* IrRe/a-SiO$_2$: ML-r²SCAN (remark: a learned potential made the glass) work of separation with slabs frozen at the interface geometry 0.83 J m⁻²